# Output of a DFT surrogate for real and hypothetical materials (not first-principles results)

| Compound | Space group | Functional | r²SCAN energy gap without spin-orbit interaction [eV] |
|---|---|---|---|
| Cs2SiOSe2 | C2/m | ML-r2SCAN | 3.4 |